Estimated by a model fitted to DFT

{"formula": "monoclinic zirconium oxide", "sg": "P21/c, #14", "case": "Ag at the Zr position neighboring a N interstitial defect", "xc": "estimated HSE", "E_b ((Ag_Zr–N_i)^0 formed from Ag_Zr^-2 + N_i^+2, energy cost of separating the pair) [eV]": 2.36}